# A fitted model's guesses for materials that may not exist (not simulated directly)

ML-DFT-r2SCAN predicts that Mg3LaN3 (space group P-6m2) has a shear modulus of 68 GPa. ML-r2SCAN+rVV10 with HSE06 band edges gives R-3m Sr3P2O8(0001) on P2/c InNbO4(110), fit 2 a valence offset (film less substrate) of 0.54 eV. ML-r2SCAN with HSE06 band edges gives Li substituting for Zn in AlZn2CuSe4 (space group I-42m) (remark: further charges may be stable) a transition level above valence band (0/-1) of 0.21 eV. ML-DFT-r2SCAN gives CaSr2Si4B2O14 (space group P-1) an estimated band gap of 6.04 eV.